Estimates, from a fitted model

Columns: ML-estimated electronic dielectric constant; ML-estimated band gap [eV]
O4 Sb2 Se1 Sn2 8.1, 1.64
ZnGeSb2 16.2, 0.54
tantalum trioxide (TaO3) 5.1, 3.75
Pb1.83Mg0.4Nb1.6O6.39 5.7, 3.54
Bi1 Fe2 Pr1 S6 9.9, 0.60
ordered SrCaFe6O11 5.1, 1.90
Ge1 Li1 O5 P1 2.86, 6.61
Nd1 Rb1 Se4 Zn2 5.5, 2.45
In1 N2 Te2 11.2, 1.15
Cd3 Se5 Te4 11.7, 1.24
Fe0.66Cu0.34Cr2S4 11.9, 0.74
Hg1 Mg1 Mn1 O7 Tm2 4.68, 2.28
ZnS0.95O0.05 5.1, 3.39
C4 Hf1 Sn1 Zr2 10.1, 1.18
As6 Ba5 Ge2 9.4, 0.73
KCoCl3 2.87, 3.54
Ho1 S2 Tl1 6.9, 2.02
Fe0.9215V0.0285O 6.4, 1.38
Ge0.06Si0.94O2 2.37, 8.08
Hg0.86Ni0.14Se 11.6, 0.77
CaNd2O4 4.19, 4.98
ScBr3 3.78, 3.95
PbFe2Se4 10.9, 0.47
Co1 Mn1 Se6 Zn1 (P312, trigonal) 13.4, 0.87